Machine-learning estimates, not calculations

ML-predicted r2SCAN+rVV10 run on tetragonal Pt₃Ge(101)/hexagonal VB₂(101̄1) interface finished: ideal work of separation = 3.02 J/m²
ML-predicted r2SCAN+rVV10 run on cubic GeTe(100)/hexagonal Li₃As(101̄1) interface finished: ideal work of separation = 0.94 J/m²
ML-predicted r2SCAN+rVV10 run on P21/m Pt6Si5(001) on Pm-3m MgAg(110) finished: ideal work of separation = 2.66 J/m²
ML-predicted r2SCAN+rVV10 run on orthorhombic Cr₃C₂(101)/hexagonal PtSn(101̄0) interface finished: ideal work of separation = 2.55 J/m²
ML-predicted r2SCAN+rVV10 run on L12 NbRh₃(100)/tetragonal WB(001) interface finished: ideal work of separation = 5.29 J/m²
ML-predicted r2SCAN+rVV10 run on monoclinic CoGe(110)/tetragonal TiAl(101) interface finished: ideal work of separation = 3.95 J/m²
ML-predicted r2SCAN+rVV10 run on Pm-3m NdCd(110) on Fm-3m ScAs(100) finished: ideal work of separation = 1.46 J/m²
ML-predicted r2SCAN+rVV10 run on cubic ScSe(100)/cubic NaBr(100) interface (remark: this method failed a lab check: work of separation) finished: ideal work of separation = 0.21 J/m²
ML-predicted r2SCAN+rVV10 run on MoSi2-type TaNi₂(001)/tetragonal NbP(001) interface finished: ideal work of separation = 4.45 J/m²
ML-predicted r2SCAN+rVV10 run on perovskite CaSnO₃(100)/cubic ZrOS(110) interface finished: ideal work of separation = 1.95 J/m²
ML-predicted r2SCAN+rVV10 run on cubic HoTl(100)/cubic GeTe(100) interface (remark: this method failed a lab check: work of separation) finished: ideal work of separation = 2.09 J/m²
ML-predicted r2SCAN+rVV10 run on orthorhombic CaTiO₃(010)/rhombohedral SmSI(0001) interface finished: ideal work of separation = 0.39 J/m²
ML-predicted r2SCAN+rVV10 run on R-3m Ti5Al2C3(0001) on Pm-3m Pd3Sn(110) finished: ideal work of separation = 4.26 J/m²
ML-predicted r2SCAN+rVV10 run on rhombohedral NdAlO₃(112̄0)/cubic MgSe₂(110) interface finished: ideal work of separation = 0.9 J/m²
ML-predicted r2SCAN+rVV10 run on tetragonal InGaP₂(100) [zincblende (110)]/cubic Cu₃TaSe₄(110) interface finished: ideal work of separation = 0.83 J/m²
ML-predicted r2SCAN+rVV10 run on I4/mcm CuAl2(101) on Fm-3m Cu(100) finished: ideal work of separation = 2.99 J/m²
ML-predicted r2SCAN+rVV10 run on cubic DyH₂(111)/trigonal HfS₂(0001) interface (remark: this method failed a lab check: work of separation) finished: ideal work of separation = 1.49 J/m²
ML-predicted r2SCAN+rVV10 run on P63/mcm Sc5Ge3(0001) on F-43m AlP(111)A (remark: this method failed a lab check: work of separation) finished: ideal work of separation = 2.37 J/m²
ML-predicted r2SCAN+rVV10 run on trigonal PtSe₂(0001)/rhombohedral TlSbTe₂(0001) interface (remark: this method failed a lab check: work of separation) finished: ideal work of separation = 0.27 J/m²
ML-predicted r2SCAN+rVV10 run on orthorhombic Cs₂S₃(110)/wurtz-stannite AgCd₂GaS₄(010) interface finished: ideal work of separation = 0.49 J/m²
ML-predicted r2SCAN+rVV10 run on hexagonal WC(101̄0)/tetragonal LaOF(101) interface (remark: this method failed a lab check: work of separation) finished: ideal work of separation = 1.21 J/m²
ML-predicted r2SCAN+rVV10 run on cubic Na₂Se(110)/cubic K₂Se(110) interface finished: ideal work of separation = 0.38 J/m²
ML-predicted r2SCAN+rVV10 run on TaN(101̄0) [P6̄2m]/α2-Ti₃Al(0001) interface finished: ideal work of separation = 6.19 J/m²
ML-predicted r2SCAN+rVV10 run on hexagonal Nb₃Se₄(101̄0)/orthorhombic Nb₂B₃(010) interface finished: ideal work of separation = 2.32 J/m²